# Surrogate-model predictions (not first-principles results)

With ML-r²SCAN shifted to the HSE06 gap, we obtain for MgZnCr2Mo2O12 in P4/m an efficiency of an ideal solar cell 0.5 μm thick by direct absorption of 12.7 %. With ML-r²SCAN, we obtain for YAl$_3$B$_4$O$_{12}$ in R32, #155 a longitudinal sound speed of 9.25 km/s.